crystal  symmetry  case  functional  remark  result
Mg<sub>3</sub>Ca<sub>4</sub>Ag  P4/mmm, #123  -  ML-r²SCAN  -  Poisson ratio 0.277
ZnMgGa<sub>3</sub>  I-4m2, #119  -  ML-r²SCAN  -  reflectance (550 nm) 72.7 %
AuSi<sub>2</sub>As<sub>4</sub>  I-42m, #121  -  ML-r²SCAN  -  interband ε2 (0.75 eV) 12.7
Zn<sub>5</sub>In<sub>2</sub>CuAg<sub>2</sub>Rh<sub>3</sub>  P6<sub>3</sub>mc, #186  -  ML-r²SCAN  -  interband ε2 (3 eV) 11.2
Al<sub>3</sub>IrMo<sub>2</sub>  Pmc2<sub>1</sub>, #26  -  ML-r²SCAN  -  interband ε2 (0.75 eV) 35.9
Rb2LiAlAs2  Ibam  (011) surface  ML-r²SCAN  -  tensile surface stress averaged over directions 0.18 N/m
Bi2CeO5  Pnma  -  ML-r²SCAN  -  predicted gap slope with log volume 0.13 eV
Ni<sub>2</sub>O  P4/mmm, #123  -  ML-r²SCAN  -  wavelength (dip in reflectance) 498 nm
Ta<sub>10</sub>Nb<sub>2</sub>CoW<sub>4</sub>  P31m, #157  -  ML-r²SCAN  -  cohesive energy with spin-orbit coupling 7.28 eV/atom
AgGaAl<sub>4</sub>  P2/c, #13  neutral Ag vacancy defect, Ag-rich  ML-r²SCAN  -  change of net moment -0.01 μB
Re(0001) on KCl(001) (rock salt structure)  -  -  ML-r2SCAN+rVV10  this method failed a lab check  contact angle 150 degrees
La14Al28InGa9Au23  F-43m  -  ML-r²SCAN  -  mean sound speed 2.48 km/s
InAl3P4  P-43m  Al on In's site, in the growth that favours it most  ML-r2SCAN with HSE06 band edges  further charges may be stable  formation energy with Fermi level at valence band top (charge 0) -0.05 eV
ZnSc6Si  P4/mmm  -  ML-r²SCAN  -  interband ε2 (0.75 eV) 42.6
In<sub>4</sub>Ge<sub>11</sub>Pd<sub>4</sub>  I4/m, #87  -  ML-r²SCAN  -  predicted band gap with spin-orbit coupling 0.00 eV
N<sub>24</sub>H<sub>37</sub>AuCl<sub>4</sub>O<sub>10</sub>  P-1, #2  -  ML-HSE06  -  predicted least direct gap 3.37 eV
Ca<sub>5</sub>Ti<sub>6</sub>Ge  Immm, #71  -  ML-r²SCAN  -  lowest plasma frequency 1.09 eV
K<sub>6</sub>Br<sub>5</sub>F  C2/m, #12  -  ML-r2SCAN+rVV10 shifted to the HSE06 gap  -  onset of direct absorption at 1 per μm 5.73 eV
Pa(WO4)2I  P-3m1  -  ML-r2SCAN shifted to the HSE06 gap  -  Abbe number 8.1
Sr3Bi2Ge3O12  Ia-3d  -  ML-r²SCAN  -  distance to the next conduction band 0.27 eV
strontium selenite  P2<sub>1</sub>, #4  -  ML-r²SCAN  -  gap slope with pressure -27 meV/GPa
La<sub>2</sub>Co<sub>3</sub>Ge  Fmmm, #69  -  ML-r²SCAN  -  reflectance (633 nm) 56.9 %
KNaBeBrCl<sub>3</sub>  P-1, #2  -  ML-HSE06  -  predicted least direct gap with spin-orbit coupling 6.29 eV
Mg<sub>2</sub>AlCu<sub>2</sub>Pd  P1, #1  -  ML-r²SCAN  -  interband ε2 (1.25 eV) 33.7